Surrogate-model predictions

Within ML-estimated HSE06, Be on Hf's site next to interstitial C in monoclinic HfO2 is found to have a charge-conserving binding energy for Be_Hf(0) + C_i(+4) → Be_Hf–C_i(+4) of 2.54 eV.

Mo migration by the interstitial mechanism in SiC (P63mc) (4H, charge +2) was studied in surrogate r2SCAN, where its long-range migration barrier equals 2.98 eV.